Within ML-DFT-r2SCAN, cubic In₃Y (Pm-3m) is found to have a plasma frequency of 6.48 eV.

tetragonal In₄Y₃Sr (P4/mmm) was studied in ML-DFT-r2SCAN, where its plasma frequency equals 3.72 eV.

trigonal Ir₄Zn₄Zr₄MgSr (P31m) was studied in ML-DFT-r2SCAN, where its plasma frequency equals 2.82 eV.

monoclinic Bi₃Pd₄La₂Te (P2/m) was studied in ML-DFT-r2SCAN, where its plasma frequency equals 3.05 eV.